- a-SiO2/(P,Ta)Ox/a-HfO2 (P:Ta = 50:50 in the interlayer): ML-r²SCAN (remark: a learned potential made the glass; this method failed a lab check; the HfO2 is largely crystalline) Vth shift -0.42 V